| Compound | Space group | Functional | Bare conduction-electron plasma energy E$_{p}$ [eV] |
|---|---|---|---|
| Sn8Zn | I4/mmm | ML-DFT-r2SCAN | 9.4 |
| Zr$_{4}$AlN$_{2}$Sn | P-6m2 | ML-DFT-r2SCAN | 4.4 |
| In$_{2}$Mg$_{7}$Ba$_{3}$ | P2/m | ML-DFT-r2SCAN | 2.9 |
| AlNb$_{2}$Ti$_{5}$ | I4/mmm | ML-DFT-r2SCAN | 3.1 |
| AgCoHfSb | Pm | ML-DFT-r2SCAN | 2.4 |
| GaAl$_{2}$Ta$_{2}$ | Cmmm | ML-DFT-r2SCAN | 4.4 |
| SnCrRh$_{3}$S$_{2}$ | R-3m | ML-DFT-r2SCAN | 1.8 |
| AgZn$_{6}$La | R-3m | ML-DFT-r2SCAN | 4.9 |
| Ca3Mn8Al18V4 | I4/mcm | ML-DFT-r2SCAN | 1.9 |
| Sc$_{8}$C$_{3}$O$_{3}$N | R-3m | ML-DFT-r2SCAN | 2.8 |
| SbRh$_{2}$Zn | Fm-3m | ML-DFT-r2SCAN | 5.2 |
| ScBaGe | I4/mmm | ML-r²SCAN+rVV10 | 1.5 |
| Y3Rh2Cu | P4/mmm | ML-DFT-r2SCAN | 4.8 |
| Ru$_{2}$La$_{2}$Ge$_{2}$C | C2/m | ML-DFT-r2SCAN | 2.8 |
| Sn3PtAg2 | Cmmm | ML-DFT-r2SCAN | 6.3 |
| PdRe4Ge2 | Cmmm | ML-DFT-r2SCAN | 4.2 |